Neural-network predictions (not simulated directly):

Crystal	Space group	Functional	Formation energy per atom [eV per atom]
TaFe9Co9Se24S3	P-3m1	ML-r²SCAN	-0.39